Estimates, from a fitted model

Columns: ML-estimated electron affinity EA [eV]; ML-estimated band gap [eV]; ML-estimated bulk modulus B [GPa]; ML-estimated enthalpy of formation ΔH_f [eV atom⁻¹]
CaP5, 3.49 1.46 38.4 -0.50
SbF5, 5.25 6.38 14.2 -2.26
C3N, 3.06 2.83 40.2 0.19
GeBi2Se4, 4.73 0.43 44.0 -0.34
RbNiC3S3N3, 3.20 2.92 15.2 -0.08
RbP, 1.53 1.31 18.9 -0.50
H6Pb4CNCl9, 2.84 3.73 21.5 -0.80
C0.95B0.05, 2.15 3.17 254 0.03
Zn1.22Sn0.78N2, 4.17 1.47 141 -0.15
CsAu0.8Y0.2, 1.59 1.55 14.0 -0.36
Si0.8Ge0.2O2, 2.94 7.33 45.6 -2.92
Mo18O49, 6.15 2.17 42.0 -1.94
Ge0.9571Si0.0399S, 4.02 1.66 35.5 -0.36
Cu1.656Ag0.144S, 3.64 1.83 80 -0.25
SeO, 4.14 3.07 18.6 -0.55
TlHgCl3, 3.91 3.43 20.4 -0.93
Pr2In6FeSeS12, 4.39 1.29 59 -1.09
Na3HoSb2 (space group P-3m1, #164), 2.63 0.79 33.2 -0.74
SeF6, 4.50 6.77 6.9 -1.62
EuI3, 4.72 1.71 17.0 -1.50
BaGdAg3SnSe6, 3.91 1.32 45.3 -1.00
Cs0.85K2Na0.15Sb, 1.13 1.03 14.6 -0.55
CsSbN2 (space group Fm-3m), 1.92 2.49 36.3 0.08
KH8C2S2BrN4, 1.83 4.33 11.3 -0.29